Surrogate-model predictions

ML-predicted r2SCAN+rVV10 run on cubic Laves phase HfMo₂(100)/cubic zinc sulfide (110) (remark: this method failed a lab check: work of separation) finished: work of separation = 2.38 J/m²
ML-predicted r2SCAN+rVV10 run on B20 PdGa(100)/monoclinic Nb₂Se(001) finished: work of separation = 1.44 J/m²
ML-predicted r2SCAN+rVV10 run on α-Ta(111)/rhombohedral SrZrN₂(101̄4) (remark: this method failed a lab check: work of separation) finished: work of separation = 2.15 J/m²
ML-predicted r2SCAN+rVV10 run on P-62m Pd2Si(10-10) on P42/mnm MoO2(100) finished: work of separation = 1.33 J/m²
ML-predicted r2SCAN+rVV10 run on bcc molybdenum(111)/bcc lithium(111) finished: work of separation = 2.38 J/m²
ML-predicted r2SCAN+rVV10 run on cubic nickel monoaluminide (111)/tetragonal VNi₃(101) finished: work of separation = 4.66 J/m²
ML-predicted r2SCAN+rVV10 run on tetragonal zinc silicon arsenide (110)/cubic indium antimonide (110) finished: work of separation = 0.69 J/m²
ML-predicted r2SCAN+rVV10 run on trigonal IrGe₄(101̄1)/cubic scandium trialuminide (110) finished: work of separation = 2.31 J/m²